Estimated by a model fitted to DFT

At the estimated HSE06 level, Cl on As's site next to interstitial O in CuAu-I ordered InGaAs2 in P-4m2 (an ordered alloy) shows a binding energy (> 0 is attractive) for Cl_As^0 + O_i^0 ⇌ (Cl_As–O_i)^0 of 0.51 eV.
At the ML-estimated HSE06 level, a complex of an iron interstitial defect and an iron interstitial defect in ferroelectric orthorhombic HfO2 shows a binding energy (> 0 is attractive) for Fe_i^0 + Fe_i^0 ⇌ (Fe_i–Fe_i)^0 of 0.43 eV.
According to estimated HSE06, a complex of a substitutional barium impurity at the gallium site and a beryllium interstitial defect in wurtzite GaN in P6_3mc has a binding energy (> 0 is attractive) for neutral pair from neutral constituents of 3.83 eV.
At the ML-estimated HSE06 level, a complex of a substitutional tin impurity at the aluminum site and an aluminum vacancy defect in wurtzite AlN shows a binding energy (> 0 is attractive) for Sn_Al^1+ + Vac_Al^0 ⇌ (Sn_Al–Vac_Al)^1+ of 0.37 eV.
According to ML-predicted HSE06, In on Mg's site next to Sn on Mg's site in MgO in Fm-3m has a binding energy (> 0 is attractive) for In_Mg^1+ + Sn_Mg^0 ⇌ (In_Mg–Sn_Mg)^1+ of 0.1 eV.
According to estimated HSE06, a complex of a substitutional silver impurity at the lanthanum site and a substitutional carbon impurity at the oxygen site in hexagonal La2O3 has a binding energy (> 0 is attractive) for neutral pair from neutral constituents of 5.49 eV.
According to ML-estimated HSE06, a complex of substitutional aluminum and a nitrogen interstitial defect in diamond (C) has a binding energy (> 0 is attractive) for Fermi level at the valence band maximum of 2.41 eV.
At the ML-HSE06 level, a complex of a substitutional calcium impurity at the tin site and a substitutional fluorine impurity at the oxygen site in tetragonal rutile SnO2 shows a binding energy (> 0 is attractive) for Fermi level in the middle of the gap of 1.49 eV.
According to estimated HSE06, F on O's site next to Lu on Al's site in alpha-Al2O3 in R-3c has a binding energy (> 0 is attractive) for neutral pair from neutral constituents of 0.94 eV.
At the ML-r2SCAN level, As migration by the interstitial mechanism in Y2O3 in Ia-3 (bixbyite, charge +5) shows a migration barrier of 2.3 eV.
According to ML-estimated HSE06, a complex of a substitutional beryllium impurity at the gallium site and a substitutional hafnium impurity at the zinc site in monoclinic InGaZnO4 in P2/m (an ordered alloy) (remark: shallow levels aren't counted) has a (1+/2+) thermodynamic transition level above the valence band edge of 0.08 eV.
At the surrogate HSE06 level, a complex of a substitutional gallium impurity at the silicon site and a substitutional germanium impurity at the silicon site in zircon-type ZrSiO4 shows a binding energy (> 0 is attractive) for Ga_Si^1+ + Ge_Si^0 ⇌ (Ga_Si–Ge_Si)^1+ of 0.13 eV.
According to ML-predicted HSE06, C on O's site next to K on Zr's site in monoclinic ZrO2 in P21/c has a binding energy (> 0 is attractive) for C_O^0 + K_Zr^3- ⇌ (C_O–K_Zr)^3- of 0.86 eV.
According to surrogate HSE06, Br migration by the interstitial mechanism in ZnS in F-43m (zinc-blende, charge +3) has a migration barrier of 1.2 eV.
According to estimated HSE06, N on Si's site next to Na on Si's site in Si2N2O in Cmc21 has a binding energy (> 0 is attractive) for N_Si^1+ + Na_Si^1+ ⇌ (N_Si–Na_Si)^2+ of 1.07 eV.
According to estimated HSE06, a complex of a substitutional carbon impurity at the hafnium site and a substitutional silicon impurity at the hafnium site in monoclinic HfZrO4 in Pc (an ordered alloy) (remark: shallow levels aren't counted) has a (2-/0) thermodynamic transition level above the valence band edge of 4.36 eV.
According to ML-estimated r2SCAN, nitrogen interstitial migration in cubic CaF2 in Fm-3m (fluorite-type, q = -3) has a migration barrier of 1.62 eV.
According to surrogate HSE06, B on Si's site next to La on Si's site in beta-Si3N4 in P63/m has a binding energy (> 0 is attractive) for B_Si^0 + La_Si^1+ ⇌ (B_Si–La_Si)^1+ of 1.51 eV.
According to surrogate r2SCAN, iron interstitial migration in cubic ZnSe in F-43m (zinc-blende, q = +2) has a migration barrier of 0.67 eV.
At the ML-estimated HSE06 level, Mo on Ga's site next to O on Ga's site in beta-Ga2O3 in C2/m (remark: shallow levels aren't counted) shows a (1-/0) thermodynamic transition level above the valence band edge of 3.39 eV.
According to surrogate HSE06, a complex of a substitutional nickel impurity at the zinc site and a substitutional oxygen impurity at the tellurium site in zinc-blende ZnTe has a binding energy (> 0 is attractive) for neutral pair from neutral constituents of 0.23 eV.
At the estimated HSE06 level, a complex of a fluorine interstitial defect and a sodium interstitial defect in zircon-type HfSiO4 shows a binding energy (> 0 is attractive) for F_i^1- + Na_i^1+ ⇌ (F_i–Na_i)^0 of 0.82 eV.
According to ML-predicted HSE06, a complex of a substitutional carbon impurity at the silicon site and an iron interstitial defect in quartz (SiO2) in P3_221 (remark: shallow levels aren't counted) has a (0/1+) thermodynamic transition level above the valence band edge of 4.32 eV.
At the surrogate HSE06 level, vacancy-assisted diffusion of substitutional chlorine on germanium sites in cubic Ge in Fd-3m (diamond-cubic, q = +1) shows a migration barrier of 1.68 eV.